# Predictions of a model fitted to DFT for known or invented materials (not first-principles results)

We ran ML-HSE06 on Ta4BaO12 (P1) and found that its estimated band gap Eg is 3.52 eV.